amorphous Al82Ta18 oxynitride with 22% N by ML-r²SCAN+rVV10 (remark: a learned potential made the glass) → formation energy per atom -2.74 eV/atom
La2Al2GeS8 (space group Cmc21) by ML-HSE06 hybrid DFT → optical dielectric constant 5.56
Sn (100) on a CaF2 (110) (fluorite type) substrate by ML-r²SCAN+rVV10 with HSE06 band edges → electron barrier height 4.35 eV
La3Sn7 on a β-Ga2O3 (100) substrate by ML-r2SCAN meta-GGA → interfacial energy γ -1.84 J/m^2